Estimates, from a fitted model

Each compound, then its ML-estimated fundamental gap [eV]
GeLuNdO5 is 5.11
EuGa2Te3.2S0.8 is 1.43
Cu1.8Fe0.2O is 2.26
CrO7Sr2Zn2 is 2.35
CsGeLaSe4 [#19] is 2.54
Er0.92Ho0.08FeO3 is 2.07
Ga1.92Al0.08S3 is 3.09
Al6AsSe10 is 2.51